ML-r²SCAN+rVV10 gives Al(001) on top of Nb<sub>2</sub>O<sub>5</sub>(100) (remark: this method failed a lab check) a work of separation of 1.38 J/m².
ML-r²SCAN+rVV10 gives V(110) on top of YB<sub>6</sub>(111) (remark: this method failed a lab check) a work of separation of 3.82 J/m².
ML-r²SCAN+rVV10 gives Cu(111) on top of quartz-type SiO<sub>2</sub>(0001) (remark: this method failed a lab check) a work of separation of 0.32 J/m².
ML-r²SCAN+rVV10 gives Sn(100) on top of LaGaO<sub>3</sub>(120) (remark: this method failed a lab check) a work of separation of 0.71 J/m².
ML-r²SCAN+rVV10 gives Ni(111) on OsB2(210) (ruthenium diboride structure) (remark: this method failed a lab check) a work of separation of 3.84 J/m².
ML-r²SCAN+rVV10 predicts that Sb(0001) on V-ended V3Si(001) (A15 structure) (remark: this method failed a lab check) has a work of separation of 2.02 J/m².
ML-r²SCAN+rVV10 gives Ni(001) on ZrSi2(001) (C49 structure) (remark: this method failed a lab check) a work of separation of 4.40 J/m².
ML-r²SCAN+rVV10 predicts that W(110) on Ga2O3(100) (β-gallia structure) (remark: this method failed a lab check) has a work of separation of 1.59 J/m².
ML-r²SCAN+rVV10 gives Co(0001) on BaO-ended BaSnO3(001) (cubic perovskite structure) (remark: this method failed a lab check) a work of separation of 0.87 J/m².
ML-r²SCAN+rVV10 predicts that Ag(111) on top of Li<sub>2</sub>O(110) (remark: this method failed a lab check) has a work of separation of 0.81 J/m².
ML-r²SCAN+rVV10 predicts that Be(0001) on top of Sr-ended SrMoO<sub>3</sub>(001) (remark: this method failed a lab check) has a work of separation of 1.38 J/m².
ML-r²SCAN+rVV10 gives Ce(111) on top of polar orthorhombic hafnia-type ZrO<sub>2</sub>(100) (remark: this method failed a lab check) a work of separation of 2.12 J/m².
ML-r²SCAN+rVV10 gives Sc(0001) on top of Mo<sub>2</sub>N(100) (remark: this method failed a lab check) a work of separation of 4.00 J/m².
ML-r²SCAN+rVV10 gives Os(0001) on top of B-ended HfB<sub>2</sub>(0001) (remark: this method failed a lab check) a work of separation of 5.27 J/m².
ML-r²SCAN+rVV10 predicts that Ir(111) on top of Zr-ended ZrB<sub>2</sub>(0001) (remark: this method failed a lab check) has a work of separation of 6.09 J/m².
ML-r²SCAN+rVV10 gives Ag(111) on NaTaO3(010) (orthorhombic perovskite structure) (remark: this method failed a lab check) a work of separation of 0.52 J/m².
ML-r²SCAN+rVV10 predicts that Cr(110) on B-ended Mo2B(001) (CuAl2 structure) (remark: this method failed a lab check) has a work of separation of 4.82 J/m².
ML-r²SCAN+rVV10 gives RuAl(110) on top of rutile-type SiO<sub>2</sub>(100) (remark: this method failed a lab check) a work of separation of 0.40 J/m².
ML-r²SCAN+rVV10 gives TiAl(101) on top of B-ended AlB<sub>2</sub>(10−14) (remark: this method failed a lab check) a work of separation of 3.32 J/m².
ML-r²SCAN+rVV10 gives Mg(0001) on top of AlF<sub>3</sub>(01−12) (remark: this method failed a lab check) a work of separation of 0.57 J/m².
ML-r²SCAN+rVV10 gives Ba(110) on WSi2(001) (molybdenum disilicide structure) (remark: this method failed a lab check) a work of separation of 2.16 J/m².
ML-r²SCAN+rVV10 gives K(110) on top of polar orthorhombic hafnia-type ZrO<sub>2</sub>(100) (remark: this method failed a lab check) a work of separation of 0.61 J/m².
ML-r²SCAN+rVV10 gives NiAl(110) on Si-ended La2SiO5(010) (X1 oxyorthosilicate structure) (remark: this method failed a lab check) a work of separation of 0.92 J/m².
ML-r²SCAN+rVV10 predicts that Ta(110) on top of PbWO<sub>4</sub>(001) (remark: this method failed a lab check) has a work of separation of 2.03 J/m².